Machine-learning estimates, not calculations

Pm-3m HoRh(111) on P-3m1 Tm2O2S(0001) by estimated r2SCAN+rVV10 (remark: this method failed a lab check: work of separation) => work of separation 1.83 J/m²
Cu (110)/ZrB2 (11-20) junction by estimated r2SCAN+rVV10 => work of separation 3.8 J/m²
Zn2V2O7 (110)/LaSeF (10-12) junction by estimated r2SCAN+rVV10 => work of separation 1.13 J/m²
PdCu3 (110)/YFeO3 (100) junction by estimated r2SCAN+rVV10 (remark: this method failed a lab check: work of separation) => work of separation 2 J/m²
NiGe (001)/Mo3Ge (100) junction by estimated r2SCAN+rVV10 => work of separation 3.49 J/m²
P63/mmc Zr(10-10) on I41/amd HfSiO4(110) by estimated r2SCAN+rVV10 (remark: this method failed a lab check: work of separation) => work of separation 1.69 J/m²
Immm LiC(112) on P4/nmm LaCuOSe(100) by estimated r2SCAN+rVV10 => work of separation 0.75 J/m²
fcc Co (100)/TiAl3 (112) junction by estimated r2SCAN+rVV10 => work of separation 3.98 J/m²
LaMg3 (111)/TaB2 (0001) junction by estimated r2SCAN+rVV10 => work of separation 3.73 J/m²
HoTl (100)/ScSe (100) junction by estimated r2SCAN+rVV10 => work of separation 1.74 J/m²
LaB6 (111)/ThIr5 (0001) junction by estimated r2SCAN+rVV10 => work of separation 3.71 J/m²
TbMg (110)/Cr5B3 (001) junction by estimated r2SCAN+rVV10 => work of separation 3.55 J/m²